A fitted model's guesses for materials that may not exist:

formula & symmetry & system & functional & remark & result \\
\hline
BaZn5P4 & P-3m1 & interstitial H, in the growth that favours it most & ML-r2SCAN with HSE06 band edges & further charges may be stable & formation energy (E$_{F}$ = E$_{g}$/2) 1.38 eV \\
TiSnO$_{4}$ & Cmmm, No. 65 & Nb atom occupying a Ti lattice site (Nb$_{Ti}$) & an ML model of the study of a defect (r2SCAN, against HSE06's band edges) & further charges may be stable & formation energy of the defect with the Fermi level at mid-gap, under growth conditions that favour it -0.52 eV \\
MgSn(BO$_{3}$)$_{2}$ & R$\bar{3}$, No. 148 & Mg vacancy defect (Vac$_{Mg}$), growth conditions most conducive to defect formation & ML-r2SCAN with HSE06 band edges & further charges may be stable & formation energy (E$_{F}$ = E$_{g}$/2) 2.77 eV \\
BaNiO2 & Pnma & Ba-on-Ni antisite, Δμ at the growth limit of lowest defect ΔHf & ML-r2SCAN with HSE06 band edges & further charges may be stable & formation energy (E$_{F}$ = E$_{g}$/2) 3.38 eV \\
TaVO$_{5}$ & P2$_{1}$/c, No. 14 & C atom occupying an O lattice site (C$_{O}$), growth conditions most conducive to defect formation & ML-r2SCAN with HSE06 band edges & further charges may be stable & formation energy (E$_{F}$ = E$_{g}$/2) 2.68 eV \\
ScTaO4 & P2/c & Sc vacancy, in the growth that favours it most & ML-r2SCAN with HSE06 band edges & further charges may be stable & formation energy (E$_{F}$ = E$_{g}$/2) 1.94 eV \\
SrLiSF & P4/nmm, No. 129 & Fe atom occupying a Li lattice site (Fe$_{Li}$), growth conditions most conducive to defect formation & ML-r2SCAN with HSE06 band edges & further charges may be stable & formation energy (E$_{F}$ = E$_{g}$/2) 0.81 eV \\
ZnP2 & P21/c & S on P's site & an ML model of the study of a defect (r2SCAN, against HSE06's band edges) & further charges may be stable & formation energy of the defect with the Fermi level at mid-gap, under growth conditions that favour it 1.71 eV \\
ordered CdTe$_{0.75}$S$_{0.25}$ & Pmn2$_{1}$, No. 31 & C atom occupying a S lattice site (C$_{S}$), growth conditions most conducive to defect formation & ML-r2SCAN+rVV10 with HSE06 band edges & further charges may be stable & formation energy (E$_{F}$ = E$_{g}$/2) 4.20 eV \\
Sr$_{5}$Si$_{2}$N$_{6}$ & C2/c, No. 15 & Sr vacancy defect (Vac$_{Sr}$), growth conditions most conducive to defect formation & ML-r2SCAN with HSE06 band edges & further charges may be stable & formation energy (E$_{F}$ = E$_{g}$/2) 2.32 eV \\
Hg$_{3}$Te$_{2}$Cl$_{2}$ & I2$_{1}$3, No. 199 & Cl vacancy defect (Vac$_{Cl}$), growth conditions most conducive to defect formation & ML-r2SCAN+rVV10 with HSE06 band edges & further charges may be stable & formation energy (E$_{F}$ = E$_{g}$/2) 0.25 eV \\
Cd3NiSe4 & P-43m & Cd on Ni's site, in the growth that favours it most & ML-r2SCAN+rVV10 with HSE06 band edges & further charges may be stable & formation energy (E$_{F}$ = E$_{g}$/2) 0.10 eV \\
Cd$_{3}$TeSe$_{2}$ & Fdd2, No. 43 & Te self-interstitial (Te$_{i}$), growth conditions most conducive to defect formation & ML-r2SCAN+rVV10 with HSE06 band edges & further charges may be stable & formation energy (E$_{F}$ = E$_{g}$/2) 1.84 eV \\
Zn$_{2}$GeSiN$_{4}$ & Pmn2$_{1}$, No. 31 & interstitial Br (Br$_{i}$) & an ML model of the study of a defect (r2SCAN, against HSE06's band edges) & further charges may be stable & formation energy of the defect with the Fermi level at mid-gap, under growth conditions that favour it 8.47 eV \\
LaFeO3 & R3c & interstitial Pd & an ML model of the study of a defect (r2SCAN, against HSE06's band edges) & further charges may be stable & formation energy of the defect with the Fermi level at mid-gap, under growth conditions that favour it 4.26 eV \\
BaGa$_{2}$As$_{2}$ & P2$_{1}$/c, No. 14 & Ca atom occupying a Ba lattice site (Ca$_{Ba}$), growth conditions most conducive to defect formation & ML-r2SCAN with HSE06 band edges & further charges may be stable & formation energy (E$_{F}$ = E$_{g}$/2) 0.21 eV \\
Ba$_{2}$Al$_{6}$O$_{11}$ & Pnnm, No. 58 & Ba vacancy defect (Vac$_{Ba}$), growth conditions most conducive to defect formation & ML-r2SCAN with HSE06 band edges & further charges may be stable & formation energy (E$_{F}$ = E$_{g}$/2) 0.76 eV \\
Gd6MoO12 & R-3 & Mo on Gd's site, in the growth that favours it most & ML-r2SCAN with HSE06 band edges & further charges may be stable & formation energy (E$_{F}$ = E$_{g}$/2) -1.43 eV \\
Sr$_{3}$GeO$_{5}$ & P4/ncc, No. 130 & F atom occupying an O lattice site (F$_{O}$), growth conditions most conducive to defect formation & ML-r2SCAN with HSE06 band edges & further charges may be stable & formation energy (E$_{F}$ = E$_{g}$/2) -0.31 eV \\
Hg$_{2}$Cd$_{2}$Te$_{3}$S & C2, No. 5 & Sn atom occupying a Te lattice site (Sn$_{Te}$), growth conditions most conducive to defect formation & ML-r2SCAN+rVV10 with HSE06 band edges & further charges may be stable & formation energy (E$_{F}$ = E$_{g}$/2) 1.73 eV \\
Ca$_{2}$ZnO$_{3}$ & Cmc2$_{1}$, No. 36 & F atom occupying an O lattice site (F$_{O}$), growth conditions most conducive to defect formation & ML-r2SCAN with HSE06 band edges & further charges may be stable & formation energy (E$_{F}$ = E$_{g}$/2) -0.14 eV \\
PNF$_{2}$ & Cmc2$_{1}$, No. 36 & Si atom occupying a N lattice site (Si$_{N}$), growth conditions most conducive to defect formation & ML-r2SCAN+rVV10 with HSE06 band edges & further charges may be stable & formation energy (E$_{F}$ = E$_{g}$/2) 6.09 eV \\
Bi$_{3}$YTe$_{6}$ & P2$_{1}$/m, No. 11 & interstitial Co (Co$_{i}$) & an ML model of the study of a defect (r2SCAN+rVV10, against HSE06's band edges) & further charges may be stable & formation energy of the defect with the Fermi level at mid-gap, under growth conditions that favour it 1.35 eV \\
MgCd$_{2}$Se$_{3}$ & P$\bar{3}$1c, No. 163 & N atom occupying a Se lattice site (N$_{Se}$), growth conditions most conducive to defect formation & ML-r2SCAN+rVV10 with HSE06 band edges & further charges may be stable & formation energy (E$_{F}$ = E$_{g}$/2) 2.63 eV \\
C$_{11}$H$_{9}$Cl$_{2}$NO$_{6}$ & P$\bar{1}$, No. 2 & O self-interstitial (O$_{i}$), growth conditions most conducive to defect formation & ML-r2SCAN with HSE06 band edges & further charges may be stable & formation energy (E$_{F}$ = E$_{g}$/2) 1.51 eV \\
Al$_{2}$InBSb$_{4}$ & P2$_{1}$, No. 4 & Be atom occupying a B lattice site (Be$_{B}$) & an ML model of the study of a defect (r2SCAN, against HSE06's band edges) & further charges may be stable & formation energy of the defect with the Fermi level at mid-gap, under growth conditions that favour it -0.16 eV \\
AgAl$_{3}$Sb$_{2}$Te$_{2}$ & P$\bar{4}$m2, No. 115 & B atom occupying a Te lattice site (B$_{Te}$), growth conditions most conducive to defect formation & ML-r2SCAN with HSE06 band edges & further charges may be stable & formation energy (E$_{F}$ = E$_{g}$/2) 1.74 eV \\
YCdAsSe & P$\bar{3}$, No. 147 & interstitial H (H$_{i}$) & an ML model of the study of a defect (r2SCAN+rVV10, against HSE06's band edges) & further charges may be stable & formation energy of the defect with the Fermi level at mid-gap, under growth conditions that favour it 1.46 eV \\
strontium lutetium oxide (SrLu$_{2}$O$_{4}$) & Pnma, No. 62 & N atom occupying an O lattice site (N$_{O}$), growth conditions most conducive to defect formation & ML-r2SCAN with HSE06 band edges & further charges may be stable & formation energy (E$_{F}$ = E$_{g}$/2) 1.37 eV \\
Cu$_{2}$AlTeO$_{4}$ & P4/n, No. 85 & Te vacancy defect (Vac$_{Te}$), growth conditions most conducive to defect formation & ML-r2SCAN with HSE06 band edges & further charges may be stable & formation energy (E$_{F}$ = E$_{g}$/2) 2.21 eV \\
ordered Cd$_{0.2}$Zn$_{0.8}$Se & I$\bar{4}$m2, No. 119 & Al atom occupying a Zn lattice site (Al$_{Zn}$), growth conditions most conducive to defect formation & ML-r2SCAN with HSE06 band edges & further charges may be stable & formation energy (E$_{F}$ = E$_{g}$/2) -0.32 eV \\
Ge2Sb2Se5 & P-3m1 & interstitial H & an ML model of the study of a defect (r2SCAN+rVV10, against HSE06's band edges) & further charges may be stable & formation energy of the defect with the Fermi level at mid-gap, under growth conditions that favour it 1.20 eV \\